Estimates, from a fitted model

Columns: ML-estimated Debye temperature [K]; ML-estimated volume per atom [Å³]
Nb0.8Mo0.2C2 is 808, 9.84
LaONdSe2 is 251, 23.4
LaMo6Se8 is 255, 20.8
InSnTe3 is 150, 32.9
K2BaNb2Se11 is 171, 28.9
Eu0.96Ta0.04Ru2Zn10 is 309, 15.82
Ca0.82Sr0.18Pd3P is 239, 16.98
tetragonal SiLiGa0.02Al0.98 (P4/nmm) is 603, 17.36
TbAl7Pt3 is 360, 16.49
CsAg2Se2 is 144, 27.6
Sm(SnO)2 is 245, 19.85
Ti6N11 is 856, 8.89
hexagonal Sr1.01Ag0.8Cu0.2Sb (P63/mmc) is 239, 27.7
CeRhSi0.01Ge1.99 is 260, 19.82
cubic Zn2InAgS4 (F-43m) is 263, 21.8
YbNi4Ag is 315, 14.09
Ta2Be17 is 800, 8.96
Nb20.4Ru5.7Ge3.51Si0.39 is 406, 16.57
BaSrSc is 148, 45.3
Be3Y2Si6O18 is 685, 11.72
LaMn4Al8 is 470, 15.98
hexagonal Ce0.4Dy0.6 (P63/mmc) is 145, 32.8
YTe2 is 224, 28.7
Ca4SiAu is 256, 29.1